Estimates, from a fitted model

# ML-estimated optical refractive index; ML-estimated shear modulus [GPa]; ML-estimated thermal conductivity [W m⁻¹ K⁻¹]; ML-estimated Debye temperature [K]; ML-estimated band gap [eV]
Ta0.4Sb0.6F5: 1.39 12.1 1.30 210 6.47
GaVO4 (gallium vanadate): 2.05 54 3.86 510 3.03
CsHgCl3(H2O)2: 1.64 5.7 0.54 140 4.11
RbLiAs2PdO7: 1.73 17.2 2.63 270 2.29
BaHf(AsO4)2: 1.73 34.9 3.06 330 4.96
Ga2Sc(PO4)3: 1.68 47.9 3.60 530 6.13
TiTeO: 3.06 25.4 5.2 250 0.38
Mn0.98Fe0.01Ti0.97Sc0.0396Y0.0004B2O6: 2.06 73 6.3 630 2.47
Mn(NH3)2F2: 1.49 13.3 2.03 380 5.15
RbSr(NO2)3: 1.62 13.4 1.36 250 3.25
Nd2ScTaO7: 2.11 85 1.29 450 4.25
COSe: 1.68 3.95 4.09 140 4.97
Be3As2 (beryllium arsenide): 3.22 55 16.2 500 1.33
Zn3Al1.8Ga0.2Si6O18 (P6/mcc): 1.61 62 5.2 640 7.55
K2Ba2S3O12: 1.59 20.3 1.46 320 7.65
H2CO3: 1.47 8.7 2.60 320 7.69
Mn3Ga2(SiO4)3: 1.84 84 3.64 630 4.65
Rb2Co2Cr3O12: 1.97 18.6 1.98 290 1.51
KCaF3: 1.38 28.1 4.44 420 10.86
Sr6Te5Se: 2.36 23.5 3.47 210 3.44
H2Ni2(WO4)3: 2.07 47.4 2.75 370 3.00
EuCu3Ge3O10: 2.10 69 4.16 480 2.23
Ni3GeSe2O11: 1.88 48.1 3.71 450 3.58
Ba2GeO4 (barium orthogermanate): 1.84 34.3 2.17 310 5.10
K0.1Na0.9Fe0.35Al0.15Co0.5O2: 2.05 47.3 4.33 480 1.80
GeC0.75Si0.25: 3.02 123 73 640 1.98
SrTl2H12Te2O14: 1.73 14.1 0.86 260 3.63
NH4I (Pm-3m): 1.78 8.3 1.47 210 4.43
Zn4Te6N6O13: 1.94 16.3 1.54 230 3.74
Ti0.4C0.6Ba2O4: 1.87 28.4 1.18 290 3.74
SmB7O12: 1.66 53 4.31 610 6.84
RbAgC2N2: 1.49 6.3 1.21 150 4.36